Task: estimate the ML-r2SCAN+rVV10 result for LiTiBeGeO2 (P-3m1).
Answer: predicted E_gap 0.0 eV

Task: estimate the ML-r2SCAN+rVV10 result for (Al0.92B0.08)2O3 glass (remark: a learned potential made the glass).
Answer: ρ 3.1 g cm⁻³

Q: What does ML-DFT-HSE06 give for an O vacancy (VO) in tetragonal NbCu2LaBa2O8 (No. 140) (remark: further charges may be stable)?
A: The trap level E_t − E_v (+/0) is 2.1 eV.

Task: estimate the ML-r2SCAN+rVV10 with HSE06 band edges result for I4/mmm Pt2Si(100) on Cc GaYO3(010) (remark: this method failed a lab check).
Answer: Φ_Bn 1.8 eV

Task: estimate the ML-r2SCAN+rVV10 result for tetragonal Zr3Sb (No. 82).
Answer: formation energy from the elements -0.6 eV atom⁻¹

Task: estimate the ML-r2SCAN+rVV10 result for the (10-10) surface of hexagonal YK3S7F28 (No. 180).
Answer: valence band maximum below the vacuum level 6.9 eV

Q: What does ML-DFT-r2SCAN give for amorphous Ge5Si95 (remark: a learned potential made the glass)?
A: The static dielectric constant is 15.

Q: What does ML-DFT-r2SCAN give for a pair of Ge_Cu and Cu_Ge antisite defects in tetragonal CuFeYGe2 (No. 119) (charge: 0)?
A: The formation energy of a pair of neighbouring anti-site defects is 1.2 eV.